Estimated by a model fitted to DFT

Compound  Functional  Remark  Work of separation [J/m²]
NiAl(110) coating on MoB$_{2}$(10−14)  ML-r2SCAN+rVV10  this method has passed no lab check, and failed one on pairs that react  3.23
NiAs(10-10) on Pt$_{2}$Si(101)  ML-r2SCAN+rVV10  -  1.74
R-3m LiCoO2(10-14) on Fd-3m MgAl2O4(100)  ML-r2SCAN+rVV10  -  2.06
P63/mmc V2GaC(10-10) on Immm Sr2PdO3(001)  ML-r2SCAN+rVV10  this method failed a lab check: work of separation  1
PtGe(101) on YSi(010)  ML-r2SCAN+rVV10  -  3.02
TiSi(110) on MgGeO$_{3}$(11-1)  ML-r2SCAN+rVV10  this method failed a lab check: work of separation  1.67
F-43m CdTe(110) on F-43m HoNiSb(110)  ML-r2SCAN+rVV10  -  1.45
ScB$_{2}$(11-20) on SrMnO$_{3}$(100)  ML-r2SCAN+rVV10  this method failed a lab check: work of separation  3.75
P63/mmc Co(10-11) on Pm-3m MgAu(110)  ML-r2SCAN+rVV10  -  2.89
Pm-3m YbIn(111) on Fd-3m LuRh2(111)  ML-r2SCAN+rVV10  -  3.39
Mo$_{3}$Te$_{4}$(10-11) on B(01-12)  ML-r2SCAN+rVV10  this method failed a lab check: work of separation  1.84
P42/n Nb3Si(100) on Pm-3m Sr3SnO(100)  ML-r2SCAN+rVV10  -  2.11
C2/m TaTe2(20-1) on P21/c MoO2(10-1)  ML-r2SCAN+rVV10  -  0.37
Al$_{3}$Sc(111) coating on Sc$_{2}$Si$_{2}$O$_{7}$(110)  ML-r2SCAN+rVV10  this method failed a lab check: a work of adhesion's change between two substrates  0.91
Bi$_{2}$OS$_{2}$(001) on CuInS$_{2}$(110)  ML-r2SCAN+rVV10  -  0.39
RuB$_{2}$(001) on ThNi$_{2}$(0001)  ML-r2SCAN+rVV10  -  4.82